Approximate values from a learned model:

Task: estimate the ML-r²SCAN+rVV10 result for a Zn(0001) coating on Si₂N₂O(010) (remark: this method failed a lab check).
Answer: ideal work of separation 1.14 J/m^2

Q: What does ML-r²SCAN+rVV10 give for a Pd(001) coating on Ta₂B(101) (remark: this method failed a lab check)?
A: The ideal work of separation is 5.17 J/m^2.